The numbers that follow are not calculations or measurements: all are machine-learned estimates of what the specified method would give. Some random noise has been added.

What does ML-r2SCAN give for the best-site segregation energy of interstitial manganese at the interface of Si (111) with an overlayer of Er (remark: an idealized interface)? -1.2 eV.
We report the ML-HSE06 neutral binding energy (referenced to the two isolated neutral defects, positive if pairing is favoured) for an extra palladium atom on the monolayer as a nearest neighbour of substitutional nitrogen on the S site in 1L-WS2 as 2.5 eV.
Note on Zr (0001) bonded to La2O3 (0001) with sulfur at an areal density of 2.8 nm^-2 in between (remark: not checked against measurements): relaxed separation energy per unit area with ML-r2SCAN is 1.69 J m-2.
The ML-r2SCAN result for the relaxed work of separation of a layer of Sn (100) on a substrate of 4H-type SiC (11-20) with phosphorus at a dose of 7.5e14 cm^-2 sandwiched between them (remark: not checked against measurements) is 0.70 J m-2.
ML-r2SCAN+rVV10 puts the work of adhesion (energy per area to part the interface into relaxed surfaces, leaving the impurity where the energy is lower) for Fe (110) bonded to Hf-terminated SrHfO3 (010) with hydrogen at 6.0 atoms per nm² in between (remark: this method failed a lab check: a work of adhesion's change between two substrates) at 1.1 J m-2.
Within ML-HSE06, the pairing energy (isolated neutral defects minus neutral pair, positive if bound) for the V_S defect directly beside an extra nickel atom on the monolayer in 1L-WS2 comes to 2.7 eV.
The binding energy (positive if they attract) (between neutral defects) obtained with ML-HSE06 for H on Ge's site next to vanadium on Ge's site in diamond-cubic Ge (Fd-3m) is about 1.66 eV.
The entry for the iron interstitial in the interfacial region of Cr3Si/Si (100) (remark: an idealized interface) records the ML-r2SCAN segregation energy (best interface site versus semiconductor bulk, negative values favour pile-up) as -2.9 eV.
